Machine-learning estimates, not calculations

4H-carborundum in P6_3mc, No. 186, Sc on the Si site paired with Zn on the C site by estimated hybrid DFT (HSE06) → Eb (Sc_Si′ + Zn_C′ → (Sc_Si–Zn_C)′′, energy cost of separating the pair) -0.11 eV
indium gallium zinc oxide (InGaZnO4) in P2/m, No. 10, Al on the Ga site paired with Zr on the Ga site, ordered alloy by estimated hybrid DFT (HSE06) → Eb (neutral defects, energy cost of separating the pair) 0.08 eV
diamond cubic Si in Fd-3m, Ge on Si's site next to Pt on Si's site by ML-estimated hybrid DFT (HSE06) → Eb (p-type limit, EF = Ev, energy cost of separating the pair) 0.01 eV
tetragonal rutile stannic oxide, Lu on the Sn site paired with Mg on the Sn site by estimated hybrid DFT (HSE06) → Eb (Lu_Sn′ + Mg_Sn′′ → (Lu_Sn–Mg_Sn)′′′, energy cost of separating the pair) -0.74 eV
hafnon (hafnium orthosilicate), C on the O site paired with Y on the Hf site by estimated hybrid DFT (HSE06) → Eb (C_O′′ + Y_Hf′ → (C_O–Y_Hf)′′′, energy cost of separating the pair) -0.91 eV
gallium(III) nitride (GaN), Ag on the Ga site paired with Mg on the Ga site by ML-estimated hybrid DFT (HSE06) → Eb (Ag_Ga^{×} + Mg_Ga′ → (Ag_Ga–Mg_Ga)′, energy cost of separating the pair) 0.17 eV
germanium (Ge), Bi–vacancy pair by surrogate hybrid DFT (HSE06) → Eb (Bi_Ge^{•} + V_Ge′′′ → (Bi_Ge–V_Ge)′′, energy cost of separating the pair) 1.64 eV
θ-aluminium oxide, Ba on the Al site paired with Hf on the Al site by ML-estimated hybrid DFT (HSE06) → Eb (neutral defects, energy cost of separating the pair) 4.79 eV